Estimates for ideal, clean interfaces

According to ML-estimated r2SCAN+rVV10, tetragonal trinickel phosphide (110)/hexagonal titanium(10-10) has a work of separation of 4.3 J/m².

According to ML-estimated r2SCAN+rVV10, I41/amd YSi2(001) on P6/mmm LaCu2(10-11) has a work of separation of 2.6 J/m².

At the ML-estimated r2SCAN+rVV10 level, C2/m TaSb2(20-1) on P6/mmm SrAg5(10-10) shows a work of separation of 1.8 J/m².

At the ML-estimated r2SCAN+rVV10 level, orthorhombic yttrium monosilicide (010)/tetragonal Nb4O5(201) shows a work of separation of 1.7 J/m².

At the ML-estimated r2SCAN+rVV10 level, Fm-3m Ag(111) on R-3m Y2C(10-14) shows a work of separation of 1.8 J/m².

At the ML-estimated r2SCAN+rVV10 level, tetragonal Mg2NF(100)/orthorhombic barium bromide (001) shows a work of separation of 0.5 J/m².

According to ML-estimated r2SCAN+rVV10, hexagonal Sc5Si3(0001)/trigonal zirconium ditelluride (0001) has a work of separation of 1.6 J/m².

According to ML-estimated r2SCAN+rVV10, tetragonal indium bismuthide (001)/orthorhombic molybdenum digermanide (101) has a work of separation of 1.3 J/m².

At the ML-estimated r2SCAN+rVV10 level, hexagonal technetium(0001)/hexagonal cadmium bromide (0001) [4H polytype] (remark: this method failed a lab check: work of separation) shows a work of separation of 0.4 J/m².

At the ML-estimated r2SCAN+rVV10 level, P6/mmm LaZn5(0001) on I4/mmm NbGa3(001) shows a work of separation of 2.8 J/m².

At the ML-estimated r2SCAN+rVV10 level, tetragonal barium hydride chloride (001)/orthorhombic calcium chloride (100) shows a work of separation of 0.2 J/m².

According to ML-estimated r2SCAN+rVV10, cubic iridium(110)/orthorhombic gold(III) oxide (010) (remark: this method failed a lab check: work of separation) has a work of separation of 3.5 J/m².

At the ML-estimated r2SCAN+rVV10 level, cubic HfRu(110)/tetragonal dimolybdenum nitride (100) shows a work of separation of 3.8 J/m².

At the ML-estimated r2SCAN+rVV10 level, cubic copper(100)/orthorhombic indium(I) bromide (010) (remark: this method failed a lab check: work of separation) shows a work of separation of 1 J/m².

According to ML-estimated r2SCAN+rVV10, orthorhombic Ta5B6(010)/monoclinic HZO(001) [ferroelectric hafnia (100)] (remark: this method failed a lab check: work of separation) has a work of separation of 1.6 J/m².

According to ML-estimated r2SCAN+rVV10, P-3m1 Sc2C(0001) on Pm-3m KMnF3(111) (remark: this method failed a lab check: work of separation) has a work of separation of 2.8 J/m².